ML estimates (not calculations).

* B$_{2}$H$_{12}$ScN$_{10}$O$_{6}$ in #2: ML-r2SCAN+rVV10 Poisson ratio (ν) 0.33
* GaPaCl$_{5}$ (gallium protactinium chloride) in #15: ML-r2SCAN+rVV10 m*$_{DOS}$ (electrons) 15 m_e
* Gd3MgGaS7 in P63: ML-r2SCAN and HSE06 maximum longitudinal piezoelectric modulus e 1.1 C/m²
* Rh$_{5}$Cr$_{4}$Mo intermetallic in #123: ML-r²SCAN ε″ (interband, 0.75 eV) 68